# Output of a DFT surrogate for materials that may not exist

## SrYInAu (Amm2)
ML-r²SCAN results
minimum reflectance of the dip: 42.5 %